Estimated by a model fitted to DFT

* I-42d CuPN2(110) on Cmcm CaSO4(010): estimated r2SCAN+rVV10 work of separation 0.37 J/m²
* Pm-3m ScAl3(100) on I41/amd ThCl4(001): estimated r2SCAN+rVV10 (remark: this method failed a lab check: work of separation) work of separation 0.63 J/m²